We used a machine-learned model to estimate what the named method would give for every value below; these are not calculations or measurements. Some random noise has been added.

The predicted segregation energy for an interface between tungsten digermanide and silicon (110) containing H at an interstitial site (remark: an idealized interface), using surrogate r²SCAN, is about -1.39 eV.
Based on surrogate HSE, the binding energy for neutral pair from neutral constituents (isolated defects minus complex) for the Fe_Y-S_i complex in cubic yttrium oxide (Ia-3) is estimated at 2.3 eV.
The predicted impurity-modified work of separation for a film of aluminum (001) on C49-type hafnium disilicide (111) with 2.6e14 Ti atoms per square centimetre at the interface (remark: this method has passed no lab check, and failed one on pairs that react), using surrogate r2SCAN+rVV10, is about 2.4 J/m2.
We report the surrogate r²SCAN work of adhesion (energy per area to part the interface into relaxed surfaces, leaving the impurity where the energy is lower) for a layer of ruthenium (0001) on a substrate of hafnium oxide (1̄11) (baddeleyite type) with B at a dose of 6.9e14 cm^-2 sandwiched between them (remark: not checked against measurements) as 1.6 J/m2.
For the complex formed by an interstitial zirconium atom and a substitutional copper atom in diamond cubic silicon, the binding energy (positive means attraction) for neutral pair from neutral constituents at the surrogate HSE level of theory is about 2.8 eV.
The segregation energy (negative when the best interface site is more stable than a site inside the semiconductor) obtained with surrogate r²SCAN for B occupying one Si site at the buried interface of Ir₂Si-covered SiGe (001) (remark: an idealized interface) is -0.4 eV.
Question: For the (Ru<sub>i</sub> + Mo<sub>i</sub>) complex in Si, what is the binding energy (positive if they attract) (between neutral defects) in surrogate HSE? Answer: 1.13 eV.
